Estimates, from a fitted model

# ML-estimated band gap energy [eV]; ML-estimated modulus of rigidity [GPa]; ML-estimated average atomic volume [Å³]
Li₃TaSe₄ | 3.00 6.6 26.2
Li₀.₂₇Cu₁.₇₃ZnSnS₄ [I4̄] | 1.48 28.3 20.0
Ir₁₂S₂₀Ti | 0.88 67 16.38
AgY(PTe3)2 | 1.01 13.7 30.2
Co₆Ge₃Bi₃Te₉Se₈ | 0.41 20.3 24.4
In₁.₉₇Cu₀.₀₃Se₂.₉₅ | 1.61 14.1 28.3
KGe₂P₃ | 1.47 19.7 24.1
Al₀.₃Y₀.₇N | 2.88 82 13.72